Calculated results with some random noise added

According to approximate HSE06, diffusion of interstitial vanadium in cubic CaF₂ in Fm3̄m, cubic (fluorite-type, +2 charge state, unpaired electrons: 3) (remark: r2SCAN's barrier changed by -0.35 eV from the smaller supercell to the larger, so it may not be converged in the cell's size) has a barrier to long-range migration in three dimensions of 2.88 eV.

At the approximate r²SCAN level, Pd migration by the interstitial mechanism in HfZrO4 in Pc (ordered ferroelectric, charge +2) shows an Em along [1 0 0] of 1.57 eV.